| formula | space group | method | result |
|---|---|---|---|
| Sr-Sc-Ag compound SrScAg | P4/nmm | ML-DFT-r2SCAN | plasma frequency 2.74 eV |
| Bi-Rh-Mn compound BiRh2Mn5 | Immm | ML-DFT-r2SCAN | plasma frequency 2.89 eV |
| Tm-Rh-Al compound Tm2RhAl8 | P4/mmm | ML-DFT-r2SCAN | plasma energy in r2SCAN 4.81 eV |
| Pt4Mo3Co3In2Al6 | P-3m1 | ML-DFT-r2SCAN | plasma frequency 2.86 eV |
| NpSi (neptunium silicide) | R-3m | ML-DFT-r2SCAN | plasma frequency 2.36 eV |
| Ni6Co2CaSr3As8 | P-3m1 | ML-DFT-r2SCAN | plasma frequency 3.21 eV |
| Cu5Sn2Zn5 | C2/m | ML-DFT-r2SCAN | plasma frequency 6.60 eV |
| Hg4TeSe3 | P-43m | ML-r2SCAN+rVV10 | plasma frequency 0.54 eV |
| Sr-Ni-Ga-Y compound Sr2Ni4Ga3Y | P-4m2 | ML-DFT-r2SCAN | plasma frequency 3.55 eV |
| Au2Ga4ZnMg8Ca4 | Pmmm | ML-DFT-r2SCAN | plasma frequency 4.49 eV |
| Sr-Cu-Al compound SrCu3Al2 | Cmmm | ML-DFT-r2SCAN | plasma frequency 5.45 eV |
| Ca2Pt4ZnSi3 | P-4m2 | ML-DFT-r2SCAN | plasma frequency 4.73 eV |
| NbGe12 (niobium germanide) | Im-3 | ML-DFT-r2SCAN | plasma frequency 2.46 eV |
| ZnHfCRh | Pmma | ML-DFT-r2SCAN | plasma frequency 4.38 eV |
| Zr-Fe compound Zr7Fe | P4/mmm | ML-DFT-r2SCAN | plasma frequency 3.82 eV |
| Ni-Pt-Al compound NiPtAl | I4mm | ML-DFT-r2SCAN | plasma frequency 6.11 eV |
| Co-Ga-Al compound CoGaAl2 | Cm | ML-DFT-r2SCAN | plasma frequency 3.05 eV |
| Ta-Nb-Sc compound Ta2NbSc6 | C222 | ML-DFT-r2SCAN | plasma frequency 2.26 eV |
| Fe7NiIr6Pd2W4 | P4/mmm | ML-DFT-r2SCAN | plasma frequency 3.58 eV |
| Ti-Ag-Zn compound Ti6AgZn5 | Cmmm | ML-DFT-r2SCAN | plasma frequency 3.06 eV |
| Ca2Pt7AlP3 (calcium platinum aluminum phosphide) | I-4m2 | ML-DFT-r2SCAN | plasma frequency 2.48 eV |
| Ba3LaAl24Zn3Sn | Pc | ML-DFT-r2SCAN | plasma frequency 3.65 eV |
| Ca-In-Ga compound Ca2In3Ga | Pmm2 | ML-DFT-r2SCAN | plasma frequency 4.63 eV |
| La-Ta-Fe compound LaTa2Fe2 | I4/mmm | ML-DFT-r2SCAN | plasma frequency 3.45 eV |
| Pd2AsTe | P-6m2 | ML-DFT-r2SCAN | plasma frequency 5.92 eV |
| Ru2Co4Zr3HfLa5 | P-62m | ML-DFT-r2SCAN | plasma frequency 2.33 eV |
| Cu-Ni-Sc compound Cu2NiSc | P6_3/mmc | ML-DFT-r2SCAN | plasma frequency 4.61 eV |
| Ta2MoOsNi2Sn4 | Pmm2 | ML-DFT-r2SCAN | plasma energy in r2SCAN 2.04 eV |
| RhY6P2Se3 | C2/m | ML-DFT-r2SCAN | plasma frequency 2.37 eV |
| La2Pd3AuGe4 (lanthanum palladium gold germanide) | P-4m2 | ML-DFT-r2SCAN | plasma frequency 4.76 eV |
| Au-Ga compound Au5Ga4 | Fmm2 | ML-DFT-r2SCAN | plasma frequency 5.67 eV |
| Sc3AsS2 | C2/m | ML-DFT-r2SCAN | plasma energy in r2SCAN 4.64 eV |